Compound & Symmetry & Functional & E$_{form}$ [eV atom⁻¹] \\
\hline
TmBiTe3 & P21 & ML-r²SCAN+U+rVV10 & -0.91 \\
Sc$_{3}$C$_{4}$ (scandium carbide) & P2/c, no. 13 & ML-DFT-r2SCAN & -0.52 \\
Mg(N$_{3}$)$_{2}$·6H$_{2}$O & Fmmm, no. 69 & ML-r²SCAN+rVV10 & -0.72 \\
Ba$_{3}$VSe$_{5}$ (barium vanadium selenide) & P-3c1, no. 165 & ML-r²SCAN+rVV10 & -1.86 \\
HfZr$_{15}$O$_{32}$ (hafnium zirconium oxide) & I-42m, no. 121 & ML-DFT-r2SCAN & -3.74 \\
La-Au-In compound La$_{6}$AuIn$_{5}$ & P-6m2, no. 187 & ML-DFT-r2SCAN & -0.63 \\
KNa2LiBr4 & Cmcm & ML-r²SCAN+rVV10 & -1.81 \\
SrNiIr2In4 & R-3m & ML-DFT-r2SCAN & -0.31 \\
AgIn$_{2}$I$_{3}$ (silver indium iodide) & Pnma, no. 62 & ML-rev-vdW-DF2 & -0.37 \\
Ba-Zr-In compound BaZr$_{4}$In$_{2}$ & P-6m2, no. 187 & ML-DFT-r2SCAN & -0.17 \\
Mg$_{3}$SrNb$_{2}$O$_{9}$ (magnesium strontium niobium oxide) & P321, no. 150 & ML-DFT-r2SCAN & -3.08 \\
Sc$_{2}$InCo$_{2}$Si (scandium indium cobalt silicide) & Cmc2$_{1}$, no. 36 & ML-DFT-r2SCAN & -0.48 \\
Cl3 Co9 Mg1 Mn12 O51 & F-43m, no. 216 & ML-r²SCAN+U & -1.22 \\
Ba-Y-Ag compound Ba$_{4}$YAg & P4/mmm, no. 123 & ML-DFT-r2SCAN & -0.03 \\
InVSnF$_{6}$ (indium vanadium tin fluoride) & P3m1, no. 156 & ML-r²SCAN+U+rVV10 & -2.55 \\
Br1 C3 S1 Sc4 Ta1 & R3m, no. 160 & ML-DFT-r2SCAN & -1.24 \\